Nb3SiTe6 (2L) was studied in ML-r2SCAN+rVV10 (remark: this method failed a lab check), where its interfacial work of separation equals 0.36 J/m^2.